# A fitted model's guesses for real and hypothetical materials

Calculations on Ba5 F10 Mo3 O15 U2 (space group C2/m) with ML-PBEsol+U yield an electronic permittivity of 3.23. With ML-r2SCAN+U and HSE06, we obtain for C1 Ca3 Cu1 O6 (space group R-3c) an electronic permittivity of 3.50. With ML-r2SCAN meta-GGA, we obtain for RbIn4As3S2 (space group P-4m2) an electronic permittivity by r2SCAN of 8.1. Calculations on Cl1 Nb1 O4 S1 (space group Cmcm) with ML-HSE06 hybrid DFT yield an electronic permittivity of 3.84.